Machine-learning estimates, not calculations

AuCu3-type TmIn3 (110)/fcc Ag (111) junction by estimated r2SCAN+rVV10 => work of separation per unit area 1.77 J m⁻²
tetragonal MnO2 (100)/α-Mg3Sb2 (10-11) junction by estimated r2SCAN+rVV10 => work of separation per unit area 1.41 J m⁻²